Estimates only: a machine-learned model predicted what each named method would give, and no value below is a calculation or measurement. Some random noise has been added.

As for CoSi2(110) (fluorite structure) coated with Sn(100), with a sheet density of 1.0e15 C atoms per cm² at the boundary (remark: this method has passed no lab check, and failed one on pairs that react), the relaxed work of separation with ML-predicted r2SCAN+rVV10 comes out at 1.2 J/m².
We consider the Ag(111)/Si-ended A15-type V3Si(111) boundary decorated with 5.3 F atoms per square nanometre (remark: not checked against measurements), for which the ML-predicted r2SCAN interfacial work of separation (both surfaces relaxed, impurity retained by the one that binds it more strongly) is 0.61 J/m2.
The ML-predicted r2SCAN+rVV10 result for the work of separation of the Pt(111)/B-ended rhenium diboride-type ReB2(0001) interface after the addition of O impurities at 5.9e14 cm⁻² (remark: this method has passed no lab check, and failed one on pairs that react) is about 2.0 J/m2.
With ML-predicted HSE06, the capture energy (drop in energy on adding one neutral interstitial to the neutral cluster) for the complex formed when one Zr atom in an interstitial position joins the dopant-decorated vacancy P2V in germanium is 3.15 eV.
Within ML-predicted HSE06, the interstitial-to-cluster binding energy for a single Fe interstitial held at a single TeV defect in Ge (remark: all defects neutral) comes to 3.2 eV.
Within the ML-predicted HSE06 approximation, the sequential binding energy (energy with which the preformed neutral cluster holds one further neutral interstitial) for the complex formed when a single F interstitial joins a dopant-vacancy complex of composition NV in silicon takes the value 3.13 eV.
System: a layer of Sb(0001) on a substrate of WO2(111) (tugarinovite structure) with 6.4 atoms of S per square nanometre sandwiched between them (remark: not checked against measurements); functional: ML-predicted r2SCAN; separation energy per unit area (after relaxation, impurity kept on the side that minimizes the energy): 0.0 J/m2.
Checked the ML-predicted r2SCAN relaxed adhesion energy (work per area to split the interface, minimized over which surface keeps the impurity) for α-MoB-type MoB(112) coated with Cu(001), with 1.0e15 atoms/cm² of Cr at the boundary (remark: not checked against measurements) and got 3.61 J/m².
Checked the ML-predicted r2SCAN minimum segregation energy (interface minus semiconductor interior, at the most favourable site) for S at a site normally held by Si at the buried interface of Zr-covered Si(111) (remark: an idealized interface) and got -3.14 eV.
Estimated work of separation (relaxed separated slabs minus the joined interface, per unit area, with the impurity on its preferred side) for the Sn(100)/Mo-ended Mo2B(001) (CuAl2 structure) interface with 8.2 atoms/nm² of Ti (remark: not checked against measurements) (ML-predicted r2SCAN): 2.6 J/m².
Checked the ML-predicted HSE06 binding energy (neutral pair relative to its separate neutral parts, positive if bound) for an empty As lattice site and Bi substituting for As on neighbouring sites in zinc-blende GaAs and got 0.71 eV.
The ML-predicted r2SCAN data give the relaxed interfacial work of separation for an interface holding 1/4 ML of B between Al(001) and TaSi2(11-21) (C40 structure) (remark: not checked against measurements) as about 2.1 J/m2.
ML-predicted HSE06 puts the binding energy (energy released when two neutral defects form a neutral pair) for interstitial Pd directly beside interstitial Nb in quartz-type GeO2 at 2.4 eV.
For one Ni atom in an interstitial position placed at the Ru-on-Si(111) interface (remark: an idealized interface), we find the ML-predicted r2SCAN solute segregation energy (energy with the dopant at its preferred interface site less that with it in the semiconductor) to be -1.6 eV.
As for the first-neighbour pair formed by Cr at a site normally held by Zn and substitutional Te on the O site in wurtzite ZnO, the binding energy (drop in energy from two distant neutral defects to one neutral pair) with ML-predicted HSE06 comes out at about 0.0 eV.
The short answer is that the ML-predicted r2SCAN segregation energy for a single Ga atom replacing Si placed at the Ca (fcc)-on-Si(111) interface (remark: an idealized interface) is -0.25 eV.
If ML-predicted r2SCAN is used for B occupying one Si site at the Si(111) face beneath a layer of PdCu3 (relaxed from COD 5910109) (remark: an idealized interface), the resulting bulk-to-interface segregation energy is about -0.6 eV.
ML-predicted r2SCAN | a substitutional Bi atom in the interfacial region of amorphous Nb2O5/Si(001) (remark: an idealized interface; a learned potential made the glass) | solute segregation energy (energy with the dopant at its preferred interface site less that with it in the semiconductor) | -0.1 eV
